Approximate values: calculated results with some random noise added.

Result for Pa-3 SrN2O6(100) on Pnma MoO3(100), approximate r2SCAN+rVV10 with HSE06 band edges level, valence offset (film less substrate): 0.49 eV.
The segregation energy per defect obtained with approximate DFT-r2SCAN for a Σ3(111) twin boundary in tungsten with sulfur replacing the host atom at the small-volume site in a 2-fold supercell is -2.6 eV.
The approximate DFT-r2SCAN prediction for the upper bound on the migration barrier (in all three dimensions) of C interstitial migration in Ru (ruthenium) is about 1.85 eV.
Approximate r2SCAN+rVV10 with HSE06 band edges predicts the hole barrier from the lower sheet into the upper for SrFI/PtTe<sub>2</sub> bilayer (remark: this method failed a lab check: barrier for holes) to be about 3.0 eV.
[approximate DFT-r2SCAN] The transition level above valence band (+2/0) for Al on Zn's site next to In on Zn's site in zinc-blende ZnSe (F-43m) is about 1.89 eV.
Going by approximate DFT-HSE06, the metastable transition level above valence band (-2/-3) for the (Mg<sub>Ti</sub> + Sc<sub>Ti</sub>) complex in tetragonal strontium titanate (I4/mcm, #140) (remark: sensitive to the host's soft mode; the perfect host can distort, which the reference lacks) should be 0.9 eV.
For the metastable transition level below conduction band (-1/-2) for the (V<sub>O</sub> + H<sub>i</sub>) complex in hexagonal lanthanum oxide, the approximate DFT-HSE06 value is about 0.4 eV.
The value we adopt for the approximate DFT-HSE06 binding energy (positive if they attract) (Si_Hf(0) + v_Hf(-1) → Si_Hf–v_Hf(-1)) of Si on Hf's site next to a vacancy of Hf in HfZrO4 (Pc, an ordered alloy) (remark: the host may rearrange around Si_Hf–v_Hf(-1); the host may rearrange around v_Hf(-1); v_Hf can rearrange into a lower defect) is 0.9 eV.
According to approximate r2SCAN+rVV10 with HSE06 band edges, the electron barrier from the lower sheet into the upper for BiBrTe on HfSe2 equals 0.38 eV.
Result for S_Si at the a-Ti<sub>0.50</sub>Si<sub>0.50</sub>/Si contact (sample 13, plane 1, site 2, neighbours: 2 Ti, 3 Si), approximate HSE06 with spin–orbit coupling level, shift of the electron barrier: -0.18 eV.
What does approximate DFT-r2SCAN give for the segregation energy (from the interior of Ge) of H as an interstitial at the interface of Si0.5Ge0.5 on Ge(001) (1.55×10¹⁴ per cm²) (remark: the alloy is an ordered stand-in)? about -0.16 eV.
Note on the (Al<sub>Zr</sub> + Mg<sub>Zr</sub>) complex in monoclinic zirconia (P2<sub>1</sub>/c, #14) (remark: the host may rearrange around Al_Zr–Mg_Zr(+2); the host may rearrange around Al_Zr–Mg_Zr(+1)): transition level above valence band (+2/+1) with approximate DFT-HSE06 is about 0.56 eV.
The approximate r2SCAN (Ansatz, unrelaxed, k points: 2) value of the shift of the electron barrier for a-Ti<sub>0.50</sub>Ge<sub>0.50</sub>/Ge (contact sample 1, dopant: B_Ge, plane 2, site 2, NN: 4 Ge) is about 0.2 eV.
For reference, the approximate DFT-HSE06 migration barrier (within the (0 0 1) plane) for W migration by the interstitial mechanism in SnO (P4/nmm, tetragonal, charge +3, unpaired electrons: 1) (remark: r2SCAN's barrier changed by +0.41 eV from the smaller supercell to the larger, so it may not be converged in the cell's size) is about 2.23 eV.
The electron barrier from the lower sheet into the upper obtained with approximate r2SCAN+rVV10 with HSE06 band edges for GeI<sub>2</sub>/SnS bilayer is -0.79 eV.
In the case of Rh with Cd in solid solution (700 K), the segregation energy at the deepest site from approximate DFT-r2SCAN is -0.9 eV.
